Estimates for ideal, clean interfaces

film of Ti2AlN(0001) on K2PtS2(001) by surrogate r2SCAN+rVV10 (remark: this method failed a lab check: work of separation) -> work of separation 0.49 J/m²
Ti-ended tetragonal perovskite-structured PbTiO3(100)–CuPd(110) interface by surrogate r2SCAN+rVV10 (remark: this method failed a lab check: a work of adhesion's change between two substrates) -> work of separation 1.35 J/m²
Immm Nb3B4(001) on Pm-3m LuMg(111) by surrogate r2SCAN+rVV10 -> work of separation 3.23 J/m²
P63/mmc MoTe2(0001) on P-3m1 MgBe2N2(0001) by surrogate r2SCAN+rVV10 -> work of separation 0.32 J/m²
Fm-3m SrCl2(110) on P3121 AlPO4(10-10) by surrogate r2SCAN+rVV10 -> work of separation 0.79 J/m²
film of SrHfO3(010) on CaHI(001) by surrogate r2SCAN+rVV10 -> work of separation 0.4 J/m²
film of ZrSi(010) on BiGaO3(001) by surrogate r2SCAN+rVV10 (remark: this method failed a lab check: work of separation) -> work of separation 1.16 J/m²
film of Hf3AlN(010) on NaCl(110) by surrogate r2SCAN+rVV10 (remark: this method failed a lab check: work of separation) -> work of separation 0.87 J/m²
NiAl(110) on ZnO(11−20) (wurtzite structure) by surrogate r2SCAN+rVV10 (remark: this method failed a lab check: a work of adhesion's change between two substrates) -> work of separation 1.52 J/m²
film of BaMoO3(100) on CoGa(110) by surrogate r2SCAN+rVV10 -> work of separation 2.05 J/m²
TiSi2(010) (C54 type)–Au(001) interface by surrogate r2SCAN+rVV10 (remark: this method has passed no lab check, and failed one on pairs that react) -> work of separation 2.67 J/m²
P4mm BaTiO3(100) on Fm-3m Ar(110) by surrogate r2SCAN+rVV10 -> work of separation 0.18 J/m²